Machine-learning estimates for possibly hypothetical materials.

Q: What does ML-r2SCAN and r2SCAN+rVV10 give for Mg10Ca2Ba3As10 (C2)?
A: The εs is 16.

Q: What does ML-r2SCAN+rVV10 give for the TiCr2Na2S6(31-2) surface (C2/m)?
A: The ionization potential is 5.4 eV.

Task: estimate the ML-r²SCAN result for amorphous Si–Ta–O–N (31.4 at.% Si, 3.9 at.% Ta, 49.2 at.% O and 15.5 at.% N) (remark: a learned potential made the glass).
Answer: static dielectric constant 5.9

Task: estimate the ML-HSE result for Hf2S5 (C2/m).
Answer: εs 11

Task: estimate the ML-r2SCAN+rVV10 result for Fd-3m HfMo2(110) on I4/mcm W5Si3(101) (remark: this method failed a lab check).
Answer: interface separation energy 5.2 J m-2

Q: What does ML-r²SCAN give for a dilute Ga solute in Pt (Fm-3m)?
A: The enthalpy of solution from the pure element is -1.8 eV.

Q: What does ML-r²SCAN give for VTaNa2Se4 (P-6m2)?
A: The plasma energy ħω_p is 0.5 eV.

Task: estimate the ML-r²SCAN result for NiZnMg2Ge4P8 (C2221) (at a temperature of 300 K).
Answer: lattice thermal conductivity κ_pure of isotopically pure material 16 W m-1 K-1

Q: What does ML-HSE give for the (010) surface of Bi6O7(SO4)2 (Ccc2) (from the bulk band edges)?
A: The ionization potential is 7.4 eV.

Task: estimate the ML-r2SCAN+rVV10 result for SnS monolayer supported on In(101).
Answer: unrelaxed work of adhesion 0.5 J m-2

Task: estimate the ML-HSE06 + SOC result for GaAs/Al0.1875Ga0.8125As on Al0.5625Ga0.4375P(001) (remark: this method failed a lab check).
Answer: barrier height for electrons going from the first layer to the second layer 0.0 eV

Q: What does ML-r2SCAN+rVV10 with HSE06 band edges give for TiN(001) on Ti-terminated PbTiO3(100) (tetragonal perovskite type)?
A: The electron Schottky barrier is 0.3 eV.

Q: What does ML-r2SCAN+U and HSE06 give for Bi4CrV3Te4O24 (C2/c)?
A: The high-frequency relative permittivity is 5.0.

Q: What does ML-r2SCAN on a learned potential's paths give for Rh migration by the vacancy mechanism in PtRh4 (I4/m) (path: the easiest)?
A: The migration energy ΔEm is 1.8 eV.

Q: What does ML-r2SCAN+rVV10 give for amorphous Sn18.3In10.5Ba5.2Ga3.4O62.6 (remark: a learned potential made the glass)?
A: The energy of formation from the elements is -1.9 eV atom⁻¹.

Q: What does ML-r2SCAN+rVV10 with HSE06 band edges give for cubic La2Hf2O7(110) on a cubic Si(100) substrate, lattice match 2?
A: The barrier height for holes going from the film to the substrate is -3.3 eV.

Q: What does ML-r2SCAN+U give for SnTi2ZnO6 (R3) (remark: without LO-TO splitting)?
A: The top zone-centre optical mode is 716 1/cm.

Q: What does ML-r²SCAN give for CeRhAl (Pnma)?
A: The formation enthalpy is -0.9 eV atom⁻¹.

Q: What does ML-r2SCAN+U on a learned potential's paths give for yttrium diffusing interstitially in W2Y5O12 (C2) (ion charge: 3, path: the easiest)?
A: The migration energy ΔEm is 2.2 eV.

Q: What does ML-r²SCAN give for the Ge_C–C_Ge double antisite in GeC3O8 (P3221) (charge: 0)?
A: The close anti-site pair energy is 2.2 eV.

Q: What does ML-r2SCAN+rVV10 give for Mg5In2Te3S5 (P-3m1)?
A: The effective hole mass is 1.1 m₀.

Q: What does ML-r2SCAN+U give for CrZrSbO6 (P-31c)?
A: The compression modulus is 203 GPa.

Task: estimate the ML-r2SCAN+rVV10 with HSE06 band edges result for cubic Pb(100) on tetragonal K2PdCl4(001) (remark: this method failed a lab check).
Answer: electron Schottky barrier 1.0 eV

Q: What does ML-r2SCAN+rVV10 give for amorphous Al26.6W6.8In2.5O64.1 (remark: a learned potential made the glass)?
A: The energy of formation from the elements is -2.9 eV atom⁻¹.

Q: What does ML-r²SCAN give for the Cd4SeS3(01-18) surface (R3m) (from the bulk band edges)?
A: The ionization potential is 6.0 eV.

Q: What does ML-HSE give for Zn7Ca2Sr3Se3O9 (Fmm2)?
A: The predicted VBM–CBM gap is 3.0 eV.

Q: What does ML-r2SCAN+rVV10 give for SrLaAgTe3 (P21/m)?
A: The effective hole mass is 0.7 m₀.

Task: estimate the ML-r²SCAN result for the CuPd3Y4(103) surface (Pmm2).
Answer: γ_surf 1.2 J m-2

Q: What does ML-r2SCAN+rVV10 with HSE06 band edges give for Os(0001) on C(001) (diamond structure)?
A: The electron Schottky barrier is 4.5 eV.

Task: estimate the ML-r2SCAN+rVV10 result for the hexagonal Na3Sb(10-10)/hexagonal BeO(10-10) interface (remark: this method failed a lab check).
Answer: interface separation energy 0.5 J m-2

Q: What does ML-r²SCAN give for the Al5Li4Ba6Si5(111) surface (P2/m)?
A: The γ_surf is 0.6 J m-2.

Task: estimate the ML-r²SCAN result for the (11-21) surface of Ti3Ir2Zn3 (P-62m).
Answer: γ_surf 1.8 J m-2